Machine-learning estimates, not calculations

When a single Bi atom replacing Si and O occupying one C site on neighbouring sites in zinc-blende SiC is calculated with ML-estimated HSE06 (remark: shallow levels aren't counted), the CBM-referenced depth of ε(+2/+1) is 1.45 eV.

When a single Cd atom replacing Al directly beside a single Fe atom replacing La in rhombohedral perovskite LaAlO3 is calculated with estimated HSE06 (remark: shallow levels aren't counted), the transition level below conduction band (-2/-3) is 0.29 eV.

We ran ML-HSE06 on Sn on Ge's site next to interstitial Fe in SiGe, ordered as zinc blende (the real alloy is random) (remark: shallow levels aren't counted) and found that its distance of the +1/0 level below the conduction band is 0.57 eV.

We ran surrogate HSE06 on the Y_La-Co_i complex in A-type La2O3 (remark: shallow levels aren't counted) and found that its charge transition level (+1/0) below the conduction band minimum is 1.21 eV.

We ran ML-HSE06 on Fe at an interstitial site as a nearest neighbour of K at an interstitial site in α-quartz SiO2 (remark: shallow levels aren't counted) and found that its transition level below conduction band (+3/+2) is 6.9 eV.

When the Sc monovacancy in the first coordination shell of one Zn atom in place of a host Sc atom in cubic Sc2O3 [Ia-3] is calculated with ML-predicted HSE06 (remark: shallow levels aren't counted), the E_C − ε(-2/-4) is 3.55 eV.

When the Be_Al-V_Al complex in α-Al2O3 is calculated with surrogate HSE06 (remark: shallow levels aren't counted), the E_C − ε(-2/-3) is 5.93 eV.

When the first-neighbour pair formed by one Zn atom in place of a host Si atom and one P atom in place of a host Si atom in beta-Si3N4 is calculated with ML-predicted HSE06 (remark: shallow levels aren't counted), the charge transition level (+1/0) below the conduction band minimum is 5.64 eV.